Rough figures, taken from calculations and perturbed at random

bulk 2H-WS2, W monovacancy in the first coordination shell of the H interstitial by approximate HSE06 → transition level below conduction band (0/-1) 1.45 eV
4H-SiC, complex of a Si atom occupying a C site and Ti substituting for Si by approximate HSE06 → energy of the +1/0 transition below the conduction band bottom 2.49 eV
m-ZrO2, Sr on Zr's site next to a vacancy of O by approximate HSE06 → distance of the 0/-1 level below the conduction band 0.63 eV
diamond, O substituting for C by approximate HSE06 → transition level below conduction band (+1/0) 3.03 eV